compound & symmetry & case & functional & remark & result \\
\hline
GePuO$_{4}$ & P$\bar{4}$2$_{1}$m & - & ML-r2SCANh & without LO-TO splitting & highest zone-center phonon 756 cm-1 \\
La-Pd-In compound La$_{2}$Pd$_{2}$In$_{3}$ & C2/m & - & ML-r²SCAN & - & shear modulus 27.7 GPa \\
Gd$_{5}$Si$_{3}$/4H-SiC(0001) Schottky junction & - & - & ML-r2SCAN with HSE06 band edges & this method failed a lab check; 4f levels left out & electron barrier 1.04 eV \\
ZnGa$_{2}$S$_{4}$(100) covered by hexagonal C(0001) & - & - & ML-r2SCAN+rVV10 & this method failed a lab check & work of separation 0.16 J/m² \\
Li5RuO6 & C2/m & (001) surface & ML-r²SCAN & - & work function 4.50 eV \\
Ce-Mn-Pd compound CeMnPd$_{4}$ & F$\bar{4}$3m & (100) slab & ML-RPBE & - & adsorption energy of H by RPBE -0.37 eV \\
Ba$_{2}$FeMgCr$_{2}$F$_{14}$ & C2/c & - & ML-r2SCAN+U & - & estimated band gap 2.78 eV \\
Fm-3m KCl(100) on R-3c AlF3(10-14) & - & - & ML-r2SCAN+rVV10 & this method failed a lab check & work of separation 0.46 J/m² \\